Values estimated by a neural network for materials that may not exist.

Crystal & Functional & Remark & Result \\
\hline
melt-quenched amorphous Hf0.51Al0.26Zr0.23O1.87 & ML-r2SCAN with HSE06's shift & a learned potential made the glass; this method failed a lab check & predicted Tauc gap energy ET 5.40 eV \\
Pt3Si(10-1)/SiSe2(100) stack & ML-r2SCAN+rVV10 with HSE06 band edges & this method failed a lab check & n-SBH 0.82 eV \\